ML estimates for real and hypothetical materials:

[ML-r²SCAN+rVV10 with HSE06 band edges] ordered ZnS0.5Se0.5 (space group R3m), zinc vacancy (V_{Zn}), in the growth that favours it most (remark: further charges may be stable): formation energy ΔEf with the Fermi level at the center of the bandgap = 1.0 eV
[ML-r²SCAN with HSE06 band edges] MgAl2S4 (space group Pnma), Sc on Mg's site, in the growth that favours it most (remark: further charges may be stable): formation energy ΔEf with the Fermi level at the center of the bandgap = -0.2 eV
[ML-r²SCAN with HSE06 band edges] PrMoN3 (space group C2/c), molybdenum interstitial (Mo_{i}), in the growth that favours it most (remark: further charges may be stable): formation energy ΔEf with the Fermi level at the center of the bandgap = 1.7 eV
[an ML model of the study of a defect (r²SCAN, against HSE06's band edges)] Sn2SiN4 (space group R-3), aluminum-on-silicon substitution (Al_{Si}) (remark: further charges may be stable): energy of formation of the defect with the Fermi energy at the gap centre, in the growth limit that favours it = 1.1 eV